Estimated by a model fitted to DFT

{"compound": "Ccce AuSn4(110) on Fm-3m K2SiF6(111)", "method": "ML-predicted r2SCAN+rVV10", "remark": "this method failed a lab check: work of separation", "W_sep [J/m^2]": 0.2}
{"compound": "C15 YPt2(111) on top of MAX-phase Ti2AlN(0001)", "method": "ML-predicted r2SCAN+rVV10", "W_sep [J/m^2]": 4.8}
{"compound": "cubic CsAu(110) on top of cubic PbSe(110)", "method": "ML-predicted r2SCAN+rVV10", "W_sep [J/m^2]": 0.7}
{"compound": "tetragonal YB4(110) on top of cubic HfRu(110)", "method": "ML-predicted r2SCAN+rVV10", "W_sep [J/m^2]": 4}
{"compound": "hexagonal Ta5N6(0001) on top of tetragonal Ta2Si(112)", "method": "ML-predicted r2SCAN+rVV10", "W_sep [J/m^2]": 4.1}
{"compound": "rhombohedral Pt3Te4(0001) on top of TaN(10-11) (P-6m2)", "method": "ML-predicted r2SCAN+rVV10", "W_sep [J/m^2]": 2.3}
{"compound": "cubic ZrN(100) on top of fcc Ag(110)", "method": "ML-predicted r2SCAN+rVV10", "W_sep [J/m^2]": 1.6}
{"compound": "Ti(0001)/CaTiO3(100) stack", "method": "ML-predicted r2SCAN+rVV10", "remark": "this method failed a lab check: a work of adhesion's change between two substrates", "W_sep [J/m^2]": 2.8}
{"compound": "P63/mmc Cr2AlC(0001) on I4/mmm ZrAl3(001)", "method": "ML-predicted r2SCAN+rVV10", "W_sep [J/m^2]": 4.5}
{"compound": "Zn(0001)/Ti2N(110) stack", "method": "ML-predicted r2SCAN+rVV10", "remark": "this method has passed no lab check, and failed one on pairs that react", "W_sep [J/m^2]": 2.8}
{"compound": "P63/mmc Er(0001) on P-3m1 TiS2(0001)", "method": "ML-predicted r2SCAN+rVV10", "remark": "this method failed a lab check: work of separation", "W_sep [J/m^2]": 3.5}
{"compound": "Fm-3m Al(111) on Ama2 Sr2SnS4(100)", "method": "ML-predicted r2SCAN+rVV10", "remark": "this method failed a lab check: work of separation", "W_sep [J/m^2]": 0.5}
{"compound": "tetragonal CoPt(001) on top of cubic V3Sn(100)", "method": "ML-predicted r2SCAN+rVV10", "W_sep [J/m^2]": 4.6}
{"compound": "monoclinic TaSe3(10-1) on top of orthorhombic PtSi(100)", "method": "ML-predicted r2SCAN+rVV10", "W_sep [J/m^2]": 0.7}
{"compound": "tetragonal LiOH(001) on top of cubic OsSi(100)", "method": "ML-predicted r2SCAN+rVV10", "W_sep [J/m^2]": 0.9}
{"compound": "P42/ncm AuI(001) on I41/a SrWO4(001)", "method": "ML-predicted r2SCAN+rVV10", "W_sep [J/m^2]": 0.2}
{"compound": "R-3m Pt3Te4(0001) on P63/mmc NiSb(10-10)", "method": "ML-predicted r2SCAN+rVV10", "W_sep [J/m^2]": 0.6}
{"compound": "orthorhombic Ta5B6(010) on top of tetragonal Nb3B2(100)", "method": "ML-predicted r2SCAN+rVV10", "W_sep [J/m^2]": 6.9}
{"compound": "α-Pt2Si(100) on top of hexagonal Zr(10-11)", "method": "ML-predicted r2SCAN+rVV10", "W_sep [J/m^2]": 4.3}
{"compound": "hexagonal Ho(10-11) on top of hexagonal Tb(10-11)", "method": "ML-predicted r2SCAN+rVV10", "W_sep [J/m^2]": 2.4}
{"compound": "Sr(111) on LiYF4(112) (scheelite structure)", "method": "ML-predicted r2SCAN+rVV10", "remark": "this method failed a lab check: a work of adhesion's change between two substrates", "W_sep [J/m^2]": 0.5}
{"compound": "monoclinic TaSb2(20-1) on top of chalcopyrite CaGeN2(110)", "method": "ML-predicted r2SCAN+rVV10", "remark": "this method failed a lab check: work of separation", "W_sep [J/m^2]": 1.1}
{"compound": "tetragonal ZnGeP2(100) on top of antiperovskite K3AuO(100)", "method": "ML-predicted r2SCAN+rVV10", "W_sep [J/m^2]": 1.3}
{"compound": "Fd-3m LaNi2(100) on Fm-3m Xe(111)", "method": "ML-predicted r2SCAN+rVV10", "remark": "this method failed a lab check: work of separation", "W_sep [J/m^2]": 0.2}